Q: What does ML-r2SCAN+rVV10 give for AgAlGeSe₄ (I-4) (calculated at 300 K)?
A: The lattice thermal conductivity κl in the c direction is 2.2 W/(m·K).

Task: estimate the ML-r2SCAN+rVV10 result for Ca₂GeSe₄Sr (P2/m) (calculated at 300 K).
Answer: lattice thermal conductivity κl in the c direction 1.5 W/(m·K)

Task: estimate the ML-DFT (r2SCAN) result for Al₂O₁₂Se₃ (R-3) (calculated at 300 K).
Answer: lattice thermal conductivity κl in the c direction 2.1 W/(m·K)

Task: estimate the ML-DFT (r2SCAN) result for GeLa₂S₅ (Pnma) (calculated at 300 K).
Answer: lattice thermal conductivity κl in the c direction 1.4 W/(m·K)